1. amorphous Mg25Se37Te38: ML-r2SCAN+rVV10 (remark: a learned potential made the glass) mass density (ρ) 4.8 g/cc
2. amorphous 81.5ZnO-8.7Ga2O3-9.8SnO2 (mol%): ML-r2SCAN+rVV10 (remark: a learned potential made the glass) mass density (ρ) 5.6 g/cc
3. Co71B22Nb7 glass: ML-r2SCAN (remark: a learned potential made the glass) mass density (ρ) 8.4 g/cc
4. amorphous 63WO3-19.9B2O3-17.1Al2O3 (mol%): ML-r2SCAN+rVV10 (remark: a learned potential made the glass) mass density (ρ) 4.3 g/cc
5. amorphous Sn51In26Mg15Ga8 oxide: ML-r2SCAN+rVV10 (remark: a learned potential made the glass) mass density (ρ) 6.2 g/cc
6. amorphous 51.2HfO2-22La2O3-26.8ZrO2 (mol%): ML-r2SCAN+rVV10 (remark: a learned potential made the glass) mass density (ρ) 7.3 g/cc
7. amorphous Ta70Ba30 oxide: ML-r2SCAN+rVV10 (remark: a learned potential made the glass) mass density (ρ) 7.0 g/cc
8. amorphous As14Sb8Te53Se25: ML-r2SCAN+rVV10 (remark: a learned potential made the glass) mass density (ρ) 5.4 g/cc
9. amorphous 81.8Ta2O5-18.2GeO2 (mol%): ML-r2SCAN+rVV10 (remark: a learned potential made the glass) mass density (ρ) 7.2 g/cc
10. amorphous 63Nb2O5-24Al2O3-13Ga2O3 (mol%): ML-r2SCAN+rVV10 (remark: a learned potential made the glass) mass density (ρ) 4.2 g/cc
11. amorphous Hf64Al18Zr15Te3 oxide: ML-r2SCAN+rVV10 (remark: a learned potential made the glass) mass density (ρ) 7.9 g/cc
12. amorphous K13Se79Te8: ML-r2SCAN+rVV10 (remark: a learned potential made the glass) mass density (ρ) 4.4 g/cc
13. amorphous In38Ge31Fe22Zn9 oxide: ML-r2SCAN+rVV10 (remark: a learned potential made the glass) mass density (ρ) 5.7 g/cc
14. amorphous 42SiO2-40ZnO-18WO3 (mol%): ML-r2SCAN+rVV10 (remark: a learned potential made the glass) mass density (ρ) 4.3 g/cc
15. amorphous Ga28Se68Te4: ML-r2SCAN+rVV10 (remark: a learned potential made the glass) mass density (ρ) 4.6 g/cc
16. Fe89P11 glass: ML-r2SCAN (remark: a learned potential made the glass) mass density (ρ) 7.3 g/cc